Hg₀.₁₈₇₅Cd₀.₈₁₂₅Se₀.₈₇₅Te₀.₁₂₅/Zn₀.₈₁₂₅Cd₀.₁₈₇₅S₀.₇₅Te₀.₂₅ heterostructure, strained to GaAs (110)
functional: ML-HSE06+SOC
remark: this method failed a lab check
valence band offset (Hg₀.₁₈₇₅Cd₀.₈₁₂₅Se₀.₈₇₅Te₀.₁₂₅ relative to Zn₀.₈₁₂₅Cd₀.₁₈₇₅S₀.₇₅Te₀.₂₅): 0.50 eV

Sc₂Zr₃C₄ (R3̄m)
functional: ML-DFT-r2SCAN
ΔE_f: -0.82 eV/atom

orthorhombic Pb₂OClF (010)/cubic aluminum arsenide (110) heterojunction
functional: ML-r2SCAN+rVV10 with HSE06 band edges
valence band offset (Pb₂OClF relative to AlAs): -2.02 eV

Ge-doped hcp-Co at 750 K
functional: ML-DFT-r2SCAN
ΔG_seg (bulk → GB): -0.28 eV

B₅H₄F₄ (Cmcm)
functional: ML-r2SCAN+rVV10
remark: without LO-TO splitting
highest-frequency Γ mode without LO–TO splitting: 2662 cm-1

Ag₃Cd₂RuO₆(312̄) surface (C2/m)
functional: ML-DFT-r2SCAN
ionization potential: 5.14 eV

strontium (001)/Sr-terminated strontium molybdate(IV) (001)
functional: ML-r2SCAN+rVV10
remark: this method failed a lab check
interfacial work of separation: 0.96 J/m2

V₃Pt(310) surface (Pm3̄n)
functional: ML-r2SCAN+rVV10
surface energy σ: 3.16 J/m2

LiThSbO (P4/nmm)
functional: ML-DFT-r2SCAN
remark: without LO-TO splitting
highest-frequency Γ mode without LO–TO splitting: 493 cm-1

MoZrC (P4/mmm)
functional: ML-DFT-r2SCAN
B_0: 223 GPa

amorphous S26Bi13In6Se55
functional: ML-r2SCAN with HSE06's shift
remark: a learned potential made the glass; this method failed a lab check
predicted optical band gap (Tauc): 1.45 eV

amorphous C63Fe13Ta24 at 2.539 g/cm³
functional: ML-r2SCAN+rVV10
remark: a learned potential made the glass
ΔE_form: 0.23 eV/atom

melt-quenched amorphous zinc silicon oxide (Zn₀.₅₄Si₀.₄₆O₁.₄₆)
functional: ML-DFT-r2SCAN
remark: a learned potential made the glass
static relative permittivity ε_r: 7.8

Ba₃Mn₂TiO₉ (P2₁2₁2₁)
functional: ML-r2SCAN+U
hole effective mass m_h*: 7.3 m_0

melt-quenched amorphous silicon aluminum boron oxide (Si₀.₆Al₀.₃₄B₀.₀₆O₁.₈)
functional: ML-r2SCAN+rVV10
remark: a learned potential made the glass
ΔE_form: -2.99 eV/atom

β-Al₀.₅In₀.₂₅Ga₁.₂₅O₃/β-(AlₓGa₁₋ₓ)₂O₃ (x = 0.375) heterostructure, strained to β-Al₀.₅Ga₁.₅O₃ (2̄01)
functional: an ML model of a dielectric-dependent hybrid+SOC
remark: this method failed a lab check
conduction band offset (β-Al₀.₇₅Ga₁.₂₅O₃ relative to β-Al₀.₅In₀.₂₅Ga₁.₂₅O₃): 0.35 eV

WO₃(110) surface (Pna2₁), from the bulk band edges
functional: ML-DFT-HSE06
ionization potential: 9.30 eV

Sr₅AgO₆(101̄) surface (C2/m), from the bulk band edges
functional: ML-DFT-HSE06
ionization potential: 4.36 eV

Mg₃ZnHgGe₂Sb₂P₄(011̄) surface (P1̄)
functional: ML-DFT-r2SCAN
surface energy σ: 0.58 J/m2

La₈Si₃Sb₃ (C2)
functional: ML-r2SCAN+rVV10
plasma frequency: 1.48 eV

FrPuAgC₂S₃₁ (P1)
functional: ML-DFT-r2SCAN
ΔE_f: -0.16 eV/atom

BiAl0.5Sc0.5O3/Ba0.5Ca0.5Hf0.25Ti0.75O3 on SrTiO3(001)
functional: an ML model of a dielectric-dependent hybrid+SOC
remark: this method failed a lab check
conduction band offset (Ba₀.₅Ca₀.₅Hf₀.₂₅Ti₀.₇₅O₃ relative to BiAl₀.₅Sc₀.₅O₃): -0.56 eV

RhSb/diamond (111)
functional: ML-DFT-r2SCAN
interfacial energy: 3.93 J/m2

V₈WMo₄ (Cmcm)
functional: ML-DFT-r2SCAN
B_0: 229 GPa

CdGa4Sb4S (R3m)
functional: ML-DFT-r2SCAN
direction-averaged phonon thermal conductivity of the isotopically pure crystal at 300 K from the Boltzmann transport equation with r2SCAN: 13.0 W m-1 K-1

Cu3Au(111) on ZrO2(100) (polar orthorhombic hafnia structure)
functional: ML-r2SCAN+rVV10
remark: this method failed a lab check
interfacial work of separation: 0.88 J/m2

Lu3TaO7 (Pnma), (102) surface
functional: ML-DFT-r2SCAN
ionization potential: 6.22 eV

ordered ZnSe₀.₂S₀.₈ (I4̄)
functional: ML-DFT-r2SCAN
electronic dielectric permittivity ε_el (r2SCAN meta-GGA): 5.62

HfTiSe4 (C2/m)
functional: ML-DFT-HSE06
predicted band gap E_g: 0.38 eV

Pt (P63/mmc), dilute Ga solute
functional: ML-DFT-r2SCAN
enthalpy of dissolution of the solute from its elemental form: -1.81 eV

AlGeP (P3m1), oxygen incorporated on the phosphorus sublattice (OP)
functional: ML-DFT-HSE06
remark: further charges may be stable
(0/-) defect level above the top of the valence band: 0.55 eV

hexagonal thallium indium disulfide (0001)/triclinic In₄Sn₃O₁₂ (001) heterojunction
functional: ML-r2SCAN+rVV10 with HSE06 band edges
valence band offset (TlInS₂ relative to In₄Sn₃O₁₂): 2.96 eV